A fitted model's guesses for real and hypothetical materials (not simulated directly).

ScHf2Zr4Ti in P4/mmm
functional: ML-r²SCAN
formation enthalpy: 0.09 eV per atom

GaAs0.3125Sb0.6875/In0.5625Al0.4375As0.5Sb0.5 heterojunction, coherently strained to (001)-oriented InAs
functional: ML-HSE06 + SOC
remark: this method failed a lab check
CBO (In0.5625Al0.4375As0.5Sb0.5 − GaAs0.3125Sb0.6875): 0.23 eV

V4Ag6PdPb2S14 in Pmm2
functional: ML-r²SCAN
formation enthalpy: -0.62 eV per atom

RbCd(SeCN)3 in P2_1/c
functional: ML-HSE06
formation enthalpy: -0.08 eV per atom

Tb3YIn6O15 in Ia-3
functional: ML-r2SCAN+U
remark: without LO-TO splitting
ω_max(Γ): 635 cm-1

Pt4Au3In (112) surface in P4/mmm
functional: ML-r²SCAN
work function φ: 5.21 eV

MgAl2Zn2Ga4Sn2N10 in P1, (201) surface
functional: ML-r²SCAN
valence band maximum below the vacuum level: 4.75 eV

C20H18O in P-1
functional: ML-G0W0 with spin-orbit coupling
estimated band-gap energy: 4.66 eV

RhAl7O12 in R-3, Mn on Rh's site
functional: ML-r2SCAN with HSE06 band edges
remark: further charges may be stable
E(0/+) - E_VBM: 1.88 eV

trigonal Ta2C (0001) deposited on face-centered cubic Au (111), lattice match 2
functional: ML-r2SCAN+rVV10
remark: this method failed a lab check
work of interfacial separation: 4.21 J m-2

Sr3YIr8 in R3m
functional: ML-r²SCAN
B0: 175 GPa

Bi2TeS2 in R3m, Sn on Bi's site, in the growth that favours it most
functional: ML-r2SCAN+rVV10 with HSE06 band edges
remark: further charges may be stable
defect formation energy with EF halfway between the VBM and CBM: 0.29 eV

Na (110)/baddeleyite-type ZrO2 (001) interface
functional: ML-r2SCAN+rVV10
remark: this method failed a lab check
work of separation (WoS): 0.85 J m-2

Ho2ReC2 in Pnma, neutral Ho vacancy, Ho-rich
functional: ML-r²SCAN
E_f: 4.79 eV

Nb2MoNi (110) surface in Fm-3m
functional: ML-r²SCAN
work function φ: 4.41 eV

CsEu(CrO4)2 in P-3
functional: ML-r²SCAN
hole eff. mass: 13.8 m_0